Within ML-HSE06, the potassium sodium titanium oxide KNaTiO₃ (C2/c, monoclinic) is found to have an ion-clamped dielectric constant of 3.0.
Within ML-r²SCAN, P₂Te₂S (C2/m, monoclinic) is found to have an optical dielectric constant calculated with r2SCAN of 18.
Within ML-HSE06, the zinc ruthenium oxide Zn₂Ru₃O₈ (P6₃mc, hexagonal) is found to have an ion-clamped dielectric constant of 6.7.
Within ML-HSE06, Ba₄OSe₃ (Pmm2, orthorhombic) is found to have an ion-clamped dielectric constant of 4.5.
the potassium cerium iodide K₂CeI₆ (P2₁/c, monoclinic) was studied in ML-r2SCAN+rVV10 and HSE06, where its ion-clamped dielectric constant equals 4.1.
Within ML-HSE06, PdRe2O9 (Cmc21) is found to have an ion-clamped dielectric constant of 4.0.
Mg2Ti2TlMo2F17 (P2/m) was studied in ML-r2SCAN+U and HSE06, where its ion-clamped dielectric constant equals 2.4.
the lithium rhenium nitride Li₃ReN₃ (P2₁/c, monoclinic) was studied in ML-r²SCAN, where its optical dielectric constant calculated with r2SCAN equals 4.8.
Within ML-HSE06, Sm₉Mn₃Al₃Te₁₄S₇ (C2, monoclinic) is found to have an ion-clamped dielectric constant of 7.9.
Within ML-r²SCAN, BaSO3 (Pn-3) is found to have an ion-clamped dielectric constant of 3.0.
Within ML-r²SCAN, ordered Mg₀.₂₅Zn₀.₇₅O (P6₃mc, hexagonal) is found to have an optical dielectric constant calculated with r2SCAN of 3.8.
BaCo₂(HPO₃)₃ (Cm, monoclinic) was studied in ML-r2SCAN+U and HSE06, where its ion-clamped dielectric constant equals 2.8.